Neural-network predictions for materials that may not exist (not first-principles results):

With ML-r²SCAN, we obtain for triclinic Ge1 S4 Tl2 (P-1) an electronic part of the relative permittivity at the r²SCAN level of 6.43.
Calculations on tetragonal F9 K3 Mn1 Zn2 (P4/mmm) with ML-r2SCAN+U and HSE06 yield an electronic dielectric constant of 2.17.
With ML-HSE06, we obtain for monoclinic La10 O12 Si5 Te8 (Pc) an electronic dielectric constant of 7.14.
Calculations on orthorhombic O5 Ra1 Sn2 (Pbam) with ML-r²SCAN yield an electronic part of the relative permittivity at the r²SCAN level of 3.96.
Calculations on cubic Cd1 Mn3 S4 (P-43m) with ML-r2SCAN and r2SCAN+rVV10 yield an electronic dielectric constant of 5.25.
Calculations on orthorhombic B2 Ba1 O7 Sb2 (Cmcm) with ML-HSE06 yield an electronic dielectric constant of 3.48.
With ML-r²SCAN, we obtain for orthorhombic Ag12 As3 P1 S12 (Pccn) an electronic dielectric constant of 7.54.
Calculations on monoclinic Hf3 O14 Sn2 Sr3 W1 (C2/m) with ML-r2SCAN+U and HSE06 yield an electronic dielectric constant of 4.41.
With ML-r²SCAN, we obtain for cubic lanthanum aluminum oxide (Pm-3m) an electronic part of the relative permittivity at the r²SCAN level of 4.44.
Calculations on orthorhombic Nb1 Pt2 Sn2 Y1 (Pmn21) with ML-HSE06 yield an electronic dielectric constant of 17.2.
With ML-HSE06, we obtain for Mg2Ti5Ni6Se8O10 (Cmce) an electronic dielectric constant of 7.55.
Calculations on OsAsSe (P21/c) with ML-HSE06 yield an electronic dielectric constant of 14.8.
Calculations on monoclinic Al2 Mg3 O6 Sn2 Te8 (C2/c) with ML-HSE06 yield an electronic dielectric constant of 8.8.
With ML-HSE06, we obtain for tetragonal Bi2 O12 Sm2 Ti3 (I4/mmm) an electronic dielectric constant of 5.44.
With ML-r2SCAN+rVV10 and HSE06, we obtain for tetragonal Ba4 Fe2 I5 Po4 (I4/m) an electronic dielectric constant of 6.03.
With ML-r²SCAN, we obtain for triclinic Al1 Ca1 H6 P2 (P-1) an electronic dielectric constant of 3.86.